Values estimated by a neural network for materials that may not exist (not calculations)

ML-r2SCAN run on LaSb3O9 (space group C222_1, No. 20) finished: bulk modulus = 136 GPa
ML-r2SCAN run on Nb24Ge15Mo24As (space group P1, No. 1) finished: bulk modulus = 217 GPa
ML-r2SCAN+rVV10 run on FrTbCdTe3 (space group Cmcm, No. 63) finished: bulk modulus = 22 GPa
ML-r2SCAN run on LaHo2Lu3O9 (space group P2_1/m, No. 11) finished: bulk modulus = 159 GPa